Machine-learning estimates, not calculations

{"compound": "Ba2PdF6(100)/IrAs3(100) junction", "method": "ML-estimated r2SCAN+rVV10", "work of separation [J/m²]": 0.49}
{"compound": "Sc5Si3(0001)/GaAs(111)A junction", "method": "ML-estimated r2SCAN+rVV10", "remark": "this method failed a lab check: work of separation", "work of separation [J/m²]": 2.51}
{"compound": "NbAs(001)/LuRh2(100) junction", "method": "ML-estimated r2SCAN+rVV10", "work of separation [J/m²]": 4.05}
{"compound": "P-3m1 Nd2O3(0001) on I-42d MgGeAs2(110)", "method": "ML-estimated r2SCAN+rVV10", "work of separation [J/m²]": 1.04}
{"compound": "Fm-3m Yb(111) on Fm-3m NiSi2(111)", "method": "ML-estimated r2SCAN+rVV10", "work of separation [J/m²]": 2.91}
{"compound": "Pm-3m ZrIr3(111) on P4/mmm TiAl(001)", "method": "ML-estimated r2SCAN+rVV10", "work of separation [J/m²]": 5.48}
{"compound": "Ni5Ge3(100)/AgGaTe2(101) junction", "method": "ML-estimated r2SCAN+rVV10", "remark": "this method failed a lab check: work of separation", "work of separation [J/m²]": 1.8}
{"compound": "hexagonal ZnS(10-10)/Ag2ZnSnS4(110) junction", "method": "ML-estimated r2SCAN+rVV10", "work of separation [J/m²]": 0.54}